{"compound": "Ge–Sb–Se glass (21 at.% Ge, 34 at.% Sb and 45 at.% Se)", "method": "ML-r2SCAN with HSE06's shift", "remark": "a learned potential made the glass; this method failed a lab check", "predicted optical band gap Eg from the Tauc plot [eV]": 0.72}
{"compound": "Si-Ca-Ba-O-N glass (cation ratio Si:Ca:Ba = 55:32:13, N/(N+O) = 0.46)", "method": "ML-r2SCAN with HSE06's shift", "remark": "a learned potential made the glass; this method failed a lab check", "predicted optical band gap Eg from the Tauc plot [eV]": 4.46}